All values below are estimates from a machine-learned model of what the named method would give, not calculations or measurements. Some random noise has been added.

Within the estimated HSE06 approximation, the attachment energy (one extra neutral interstitial joining a neutral cluster, positive if bound) for an extra chromium atom between lattice sites held at the Sn3V complex in diamond cubic Si (Fd-3m) takes the value 2.02 eV.
What does estimated HSE06 give for the binding energy (positive if they attract) (between neutral defects) of the hafnium-hafnium pair (Hf_i–Hf_i) in elemental silicon-I? about 1.7 eV.
The estimated HSE06 functional places the pair binding energy for neutral defects (positive = bound) for the Pd–Ta complex (Pd_Si–Ta_Si) in zinc-blende Si₀.₅Ge₀.₅ (F-43m, alloy in an ordered configuration) at 2.0 eV.
Here the cumulative binding energy for a monovacancy with two In and one Te substituted in its first shell in Si-I (remark: all defects neutral) is given by estimated HSE06 as about 6.1 eV.
Modelling the Ti(Si)–H(i) complex in diamond cubic silicon with estimated HSE06, one finds that the binding energy Eb (positive if bound) for neutral pair from neutral constituents is about 1.38 eV.
What does estimated HSE06 give for the interstitial detachment energy (cost of moving the added interstitial far from the cluster, all species neutral) of an interstitial chromium atom trapped by the vacancy-centred Mg2V cluster in germanium (Ge)? about 2.08 eV.
What does estimated HSE06 give for the incremental interstitial binding energy of a vacancy with three Sn on neighbouring lattice sites in diamond cubic elemental silicon (No. 227) with one fluorine atom in an interstitial position attached (remark: all defects neutral)? 2.68 eV.
For vanadium on Ge's site next to vanadium on Ge's site in zinc-blende SiGe (F-43m, an ordered alloy), the estimated HSE06 E_bind (neutral pair from neutral constituents, positive if bound) is 0.7 eV.
